Estimates, from a fitted model

Columns: ML-estimated energy gap [electron-volts]; ML-estimated formation enthalpy [eV/atom]
Na₀.₉₂Rb₀.₀₈SbS₂: 1.75 -0.74
KBaYSe₃ (Cmcm): 2.98 -2.10
KLiGeO₃: 5.34 -2.18
CdSe₀.₉₅S₀.₀₅: 1.74 -0.73
Ho₃GaZnS₇ (P6₃): 2.82 -1.79
Sr₂Pb₀.₉₈Cu₀.₀₂O₄: 1.67 -2.32
CsBaCl3: 7.68 -2.70
Cs₂SnTe₃: 1.44 -0.85
BiGa₂LaO₆: 3.03 -2.35
Lu₅GaS₈.₄₆Se₀.₅₄: 2.62 -2.01
P₀.₁V₂.₉O₅: 0.48 -2.57
Cu₁.₉₅Zn₁.₁Sn₀.₉₂₁₆Si₀.₀₃₈₄Se₄: 1.07 -0.49
KGe₀.₂Sn₁.₈: 0.57 -0.27
Hf₀.₇₅Ge₀.₂₅O₂: 5.67 -3.38
LiAsS₃WSe: 1.79 -0.63
Si0.98Ge0.02O2: 8.50 -3.12